According to ML-r2SCAN, monoclinic Ba₃Na₄Ge₂N₆ (110) [C2/m, monoclinic] (from the bulk band edges) has an ionization energy of 2.0 eV.
According to ML-r2SCAN, CuAu-ordered copper aluminum disulfide (001) (from the bulk band edges) has an ionization energy of 4.8 eV.
According to ML-r2SCAN, the (110) surface of BaTa2O6 [Pbam] (from the bulk band edges) has an ionization energy of 5.2 eV.
According to ML-r²SCAN+rVV10, monoclinic C₁₄H₁₆Na₂F₆N₆O₈Se₂ (100) [C2/m, monoclinic] (from the bulk band edges) has an ionization energy of 5.1 eV.
According to ML-r2SCAN, monoclinic AgB₄O₆F (001) [C2, monoclinic] (from the bulk band edges) has an ionization energy of 6.8 eV.
According to ML-HSE06, the (111) surface of La2Be2CO7 [P-421m] (from the bulk band edges) has an ionization energy of 6.8 eV.
According to ML-HSE06, the (210) surface of CeO2 [Pa-3] (from the bulk band edges) has an ionization energy of 6.9 eV.
According to ML-r2SCAN, triclinic HfCa₄N₄ (001) [P-1, triclinic] (from the bulk band edges) has an ionization energy of 2.2 eV.
According to ML-r2SCAN, rhombohedral Ni₄CaO₈ (0001) [R-3m, rhombohedral] (from the bulk band edges) has an ionization energy of 2.8 eV.
According to ML-r²SCAN+rVV10, monoclinic Al₂Te₂O (100) [P2₁/c, monoclinic] (from the bulk band edges) has an ionization energy of 5.7 eV.
According to ML-r2SCAN, monoclinic Al₂MgBa₂S₆ (100) [C2/m, monoclinic] (from the bulk band edges) has an ionization energy of 5.2 eV.
According to ML-HSE06, the (132) surface of Al4Se3S3 [Cmmm] (from the bulk band edges) has an ionization energy of 6.4 eV.
At the ML-r2SCAN level, the (010) surface of Yb2(C2O4)(LiPO3)2·4H2O [P-1] (from the bulk band edges) shows an ionization energy of 6.8 eV.
According to ML-HSE06, orthorhombic Ag₂RbCl₃ (131) [Cmcm, orthorhombic] (from the bulk band edges) has an ionization energy of 6.7 eV.
According to ML-HSE06, rhombohedral In₃ClF₂ (02-21) [R3, rhombohedral] (from the bulk band edges) has an ionization energy of 4.9 eV.
According to ML-HSE06, triclinic Ta₂Ba₂O₇ (100) [P-1, triclinic] (from the bulk band edges) has an ionization energy of 6.8 eV.